# Estimates from a network trained on simulations for real and hypothetical materials (not calculations)

formula & symmetry & method & m_e* (DOS) [m0] \\
\hline
S5 Sc2 & #9 & ML-r2SCAN & 1.83 \\